Surrogate-model predictions

We ran ML-estimated r2SCAN+rVV10 on a Be (0001)/LaZn5 (11-21) stack and found that its ideal work of separation (W_sep) is 2.38 J m-2.
We ran ML-estimated r2SCAN+rVV10 on a Ti2N (210)/RuAl2 (111) stack (remark: this method failed a lab check: work of separation) and found that its ideal work of separation (W_sep) is 3.14 J m-2.
When Pm-3m MgPd(100) on P63mc GaN(10-10) is calculated with ML-estimated r2SCAN+rVV10 (remark: this method failed a lab check: work of separation), the ideal work of separation (W_sep) is 2.07 J m-2.
We ran ML-estimated r2SCAN+rVV10 on a Ta3AlC2 (0001)/ZnO (0001)A stack (remark: this method failed a lab check: work of separation) and found that its ideal work of separation (W_sep) is 4.23 J m-2.
We ran ML-estimated r2SCAN+rVV10 on an Ir2Si (100)/PrPt2 (100) stack and found that its ideal work of separation (W_sep) is 4.18 J m-2.
We ran ML-estimated r2SCAN+rVV10 on an In (001)/WSe2 (0001) stack (remark: this method failed a lab check: work of separation) and found that its ideal work of separation (W_sep) is 0.38 J m-2.
When a RbErO2 (0001)/AlInAs2 (112) [zincblende (110)] stack is calculated with ML-estimated r2SCAN+rVV10, the ideal work of separation (W_sep) is 0.3 J m-2.
We ran ML-estimated r2SCAN+rVV10 on a ZnSiN2 (010)/polar orthorhombic ZrO2 (100) stack and found that its ideal work of separation (W_sep) is 2.92 J m-2.
When a NiGe (001)/AlGaN2 (100) [wurtzite (11-20)] stack is calculated with ML-estimated r2SCAN+rVV10 (remark: this method failed a lab check: work of separation), the ideal work of separation (W_sep) is 1.98 J m-2.
We ran ML-estimated r2SCAN+rVV10 on a CoSn (0001)/Cu (110) stack and found that its ideal work of separation (W_sep) is 3.02 J m-2.
When Pnma YAlO3(100) on Pnma ScAlO3(001) is calculated with ML-estimated r2SCAN+rVV10, the ideal work of separation (W_sep) is 3.49 J m-2.
When a CuAu3 (110)/NaInSe2 (10-14) stack is calculated with ML-estimated r2SCAN+rVV10 (remark: this method failed a lab check: work of separation), the ideal work of separation (W_sep) is 1.03 J m-2.